A fitted model's guesses for known or invented materials

When a-Te0.42Al0.35Ta0.23O1.03N0.61 is calculated with an ML model of a learned potential, the volumetric mass density is 5.2 g/cm³.

When Ni_{Mg} in MgNi2Te3 (space group Cc, monoclinic) (under the most favorable growth conditions for the defect) is calculated with ML-r2SCAN+rVV10 with HSE06 band edges (remark: further charges may be stable), the defect formation energy with EF halfway between the VBM and CBM is 0.5 eV.

We ran ML-r2SCAN+rVV10 on F11Ga3N2O2 (space group C2/c, monoclinic) and found that its ΔHf is -2.1 eV/atom.

When V_{N} in MoN3Y (space group Pc, monoclinic) is calculated with ML-HSE06 hybrid DFT (remark: further charges may be stable), the charge-state transition level (+/0) referenced to the VBM is 1.9 eV.

We ran ML-r2SCAN+rVV10 on K2PaUS6 (space group I-4) and found that its ΔHf is -1.7 eV/atom.

We ran ML-r2SCAN meta-GGA on CoHg7Ni3Si7 (space group P2_1/m, monoclinic) and found that its room-temperature resistivity is 30 μΩ·cm.

We ran ML-r2SCAN meta-GGA on a (010)-oriented CuNdTe2 surface (space group P2_1/c, monoclinic) (remark: 4f levels left out) and found that its ionisation energy is 4.8 eV.

We ran ML-r2SCAN meta-GGA on CrW20Se37S5 (space group P3m1) and found that its electronic dielectric permittivity εel (r2SCAN meta-GGA) is 13.